# Surrogate-model predictions for real and hypothetical materials (not calculations)

Task: estimate the ML-r2SCAN result for Tc$_{3}$Rh on top of HfO$_{2}$ (remark: a learned potential made the glass; this method failed a lab check).
Answer: effective work function 4.2 eV

Task: estimate the ML-r2SCAN result for crystalline Tc$_{3}$Zr on top of HfO$_{2}$ (remark: a learned potential made the glass; this method failed a lab check).
Answer: effective work function 4.0 eV